Estimated by a model fitted to DFT

diamond cubic Si [Fd-3m], interstitial Cr next to interstitial vanadium (V, which isn't a vacancy); ML-estimated HSE06; binding energy Eb for (Cr_i-vanadium_i)^+1 from Cr_i^+1 + vanadium_i^0 (> 0 is attractive) 1.03 eV
β-Si3N4, B on Si's site next to C on N's site; ML-predicted HSE06; binding energy evaluated at the valence band's top 1.6 eV
CdTe, +4 state of O_Te–V_Te pair, zinc-blende; surrogate HSE06; migration barrier 1.1 eV
wurtzite AlN, interstitial Co paired with a N_i interstitial; ML-estimated HSE06; binding energy (positive if they attract) (Co_i(+1) + N_i(-1) → Co_i–N_i(0)) 1.7 eV
cubic In2O3, interstitial Ni beside a Be interstitial; surrogate HSE06; binding energy for E_F pinned at the conduction band's bottom 0.25 eV
orthorhombic Si2N2O, Re on the Si sublattice directly beside La on the Si sublattice; ML-estimated HSE06 (remark: shallow levels aren't counted); (+1/0) level measured from the valence band maximum 1.68 eV
rutile TiO2, Cl_i interstitial beside Br on the O site; ML-estimated HSE06; Fermi-level-dependent binding energy at the host's own trapped hole's level 0.06 eV
BN [F-43m], nearest-neighbor pair of a Cu interstitial and a C atom occupying a B site; ML-HSE06 (remark: shallow levels aren't counted); +1/0 thermodynamic level (from VBM) 3.36 eV
cubic ZnSe, substitutional Y on the Zn site immediately neighbouring H at an interstitial site; ML-HSE06; pair binding energy for a Fermi level at the conduction band's bottom 0.82 eV
rhombohedral perovskite LaAlO3, V_La-Fe_i complex; ML-predicted HSE06; binding energy at E_F = mid-gap 2.35 eV
A-type La2O3, complex of a Br atom occupying an O site and a missing O atom; ML-predicted HSE06; complex binding energy for total charge +1 0.35 eV
4H-SiC [P63mc], C_Si-Te_C pair; estimated HSE06 (remark: shallow levels aren't counted); transition level above valence band (+2/+1) 1.92 eV
monoclinic HfO2 [P21/c], one N atom in an interstitial position in the first coordination shell of the Li interstitial; estimated HSE06; binding energy (positive if they attract) (Li_i(+1) + N_i(+2) → Li_i–N_i(+3)) -0.17 eV
β-Ga2O3, Ni on Ga's site next to interstitial O; ML-predicted HSE06 (remark: shallow levels aren't counted); transition level below conduction band (+1/0) 2.82 eV
InGaZnO4 [P2/m], Hf_Ga-O_i pair, an ordered alloy; ML-predicted HSE06 (remark: shallow levels aren't counted); (+2/+1) level measured from the valence band maximum 0.29 eV
α-Al2O3, O on Al's site next to interstitial Cu; surrogate HSE06; binding energy for O_Al(-4) + Cu_i(+1) → O_Al–Cu_i(-3) 4.1 eV